Output of a DFT surrogate (not first-principles results)

* KReO₄ (potassium perrhenate) (I4₁/a, no. 88): ML-hybrid DFT (HSE06) ε_inf 2.61
* interface of AlAs₁₋ₓPₓ (x = 0.9375) with GaAs₁₋ₓSbₓ (x = 0.75) on Hg₀.₀₆₂₅Cd₀.₉₃₇₅Se(110): ML-HSE06 + spin-orbit coupling (remark: this method failed a lab check) valence band offset (AlAs₀.₀₆₂₅P₀.₉₃₇₅ relative to GaAs₀.₂₅Sb₀.₇₅) -1.05 eV
* Pmc21 InGaN2(100) [wurtzite (11-20)] on F-43m NbRuSb(110): ML-r2SCAN+rVV10 with HSE06 band edges valence band offset (InGaN₂ relative to NbRuSb) -1.10 eV
* hexagonal Ba₄Ta₂O₉(0001) covered by cubic PrMg(110): ML-r2SCAN+rVV10 with HSE06 band edges (remark: this method failed a lab check; 4f levels left out) E_c − E_F at the interface 1.08 eV
* BeMnAl4Se8 (P-4): ML-DFT (r2SCAN) estimated band gap 2.69 eV
* molybdenum mononitride/6H-SiC(000-1) Schottky junction: ML-r2SCAN with HSE06 band edges (remark: this method failed a lab check) E_c − E_F at the interface 1.35 eV
* Pr₇Nd₇Al₉Ga₉Te₂₄Se₂₄ (R3, no. 146): ML-hybrid DFT (HSE06) (remark: 4f levels left out) estimated band gap 2.09 eV
* ordered OsTe₀.₇₅Se₀.₅S₀.₇₅ (R3, no. 146): ML-r2SCAN+rVV10 G-modulus 116 GPa
* amorphous Nb59Bi22W19 oxide: ML-r2SCAN with HSE06's shift (remark: a learned potential made the glass; this method failed a lab check) estimated optical gap E_opt from Tauc extrapolation 3.93 eV
* NH₄H₂PO₂ (Cmme, no. 67): ML-hybrid DFT (HSE06) estimated band gap 6.67 eV
* UAsP (P4/nmm), (103) surface: ML-DFT (r2SCAN) vacuum work function 4.20 eV
* hafnium oxide (010) [Pbca] grown on orthorhombic La₃TaO₇(001): ML-r2SCAN+rVV10 with HSE06 band edges valence band offset (HfO₂ relative to La₃TaO₇) -1.01 eV
* hexagonal cadmium selenide (10-10) covered by cubic gold(111): ML-r2SCAN+rVV10 with HSE06 band edges (remark: this method failed a lab check) E_c − E_F at the interface 0.38 eV
* ZnGa₂SeS₃(100) surface (Pm, no. 6), from the bulk band edges: ML-DFT (r2SCAN) IP 6.46 eV
* ordered Fr₄HgI₁.₅Br₄.₅ (Pm, no. 6): ML-r2SCAN+rVV10 effective mass of a hole (m*_h) 4.9 m0
* C₁₈H₄₈GeSi₄ (P-3m1, no. 164), carbon monovacancy (VC): ML-hybrid DFT (HSE06) (remark: further charges may be stable) (0/-) acceptor level above the valence band 4.81 eV
* glassy As₀.₀₈Se₀.₉₂: ML-r2SCAN+rVV10 (remark: a learned potential made the glass) Young's modulus 11.8 GPa
* W-Rh compound W₃Rh (P4/mmm, no. 123), (211) facet: ML-DFT (r2SCAN) vacuum work function 4.43 eV
* Au3Ni3PtAlGe4 (R3m), (01-18) surface: ML-RPBE E_ad of S using RPBE -0.81 eV
* glassy Al₀.₅₇Hf₀.₃Nb₀.₁₃O₁.₇₈: ML-r2SCAN+rVV10 (remark: a learned potential made the glass) density ρ 5.67 g/cc
* Lu2O2Te (Pnma), O vacancy: ML-hybrid DFT (HSE06) (remark: further charges may be stable) (+/0) donor level above the valence band 1.28 eV
* cubic zinc telluride (110) grown on tetragonal CaGeN₂(110): ML-r2SCAN+rVV10 with HSE06 band edges valence band offset (ZnTe relative to CaGeN₂) 0.96 eV
* TaPtS₄ (tantalum platinum sulfide) (P-3m1, no. 164): ML-r2SCAN+rVV10 average linear thermal expansivity at T = 300 K 11.4 10⁻⁶/K
* LaCu4P3 (P4/nmm), (103) surface: ML-DFT (r2SCAN) vacuum work function 4.04 eV